Output of a DFT surrogate for materials that may not exist (not first-principles results)

With ML-r²SCAN+U, we obtain for MgMn2F6 in R-3 a B0 of 22.0 GPa.

With ML-r²SCAN+rVV10 with HSE06 band edges, we obtain for a PtF4(010)/zinc-blende BN(110) junction a valence band step from BN to PtF4 of -0.53 eV.

Calculations on Nb_Sn in magnesium tin nitride (MgSnN2) in Pna21 with ML-DD-RSH-CAM (remark: further charges may be stable) yield a (+/0) donor level above the valence band of 2.66 eV.

With ML-DFT-r2SCAN, we obtain for a (0 0 1)-oriented surface of Si3Ge2AsIr18 in Pmmn a surface energy per unit area of 1.66 J m-2.